Neither calculated nor measured, every value below is a machine-learned model's estimate of what the named method would find. Some random noise has been added.

For Ga substituting for Si at the interface of amorphous Al0.7Ca0.3O1.35 on SiGe3(001) (remark: an idealized interface; a learned potential made the glass), the ML-r2SCAN interface segregation energy (lowest-energy interface site minus semiconductor bulk site) is about 0.2 eV.
In this work, the total binding energy (fully separated minus clustered, neutral charge states throughout) for a dopant-vacancy complex of composition MgGaV in Si at the ML-HSE06 level is 3.58 eV.
System: Cd(0001) on baddeleyite-type ZrO2(111) with 1.1e15 Cl atoms per square centimetre where the two meet (remark: not checked against measurements); functional: ML-r2SCAN; relaxed separation work (lower of the values for leaving the impurity on the film or on the substrate): about 0.1 J/m².
Next is a vacant Zr site immediately neighbouring a single Hf atom replacing Zr in ZrSiO4 (I41/amd) (remark: all defects neutral), where ML-HSE06 puts the pair binding energy at about -0.3 eV.
With the ML-r2SCAN functional, the segregation energy per atom (most stable interface position minus a position inside the semiconductor) for the TiPt3 (relaxed from COD 1539263)/Si(001) interface with In on a host lattice site (remark: an idealized interface) works out to -0.9 eV.
We report the ML-r2SCAN impurity-modified work of separation for a layer of NiAl(110) on a substrate of YB2(10-11) (aluminium diboride structure) with Al at an areal density of 6.3 nm^-2 sandwiched between them (remark: not checked against measurements) as 2.1 J/m².
According to ML-r2SCAN, the work of separation after relaxation for Mg(0001) bonded to rhombohedral MoB2-type MoB2(10-14) with 10.3 atoms of Cl per square nanometre in between (remark: not checked against measurements) equals about 0.2 J/m2.
[ML-r2SCAN+rVV10] The work of separation for an overlayer of Au(111) on SrMoO4(001) (scheelite structure) with C impurities at 1.4e15 cm⁻² at the buried interface (remark: this method failed a lab check: a work of adhesion's change between two substrates) is about 0.4 J/m2.
For the HfH2 (relaxed from COD 2310961)/Si(001) interface with Sb on a host lattice site (remark: an idealized interface), we find the ML-r2SCAN segregation energy (energy change on moving the dopant from inside the semiconductor to its most stable interface site) to be -0.6 eV.
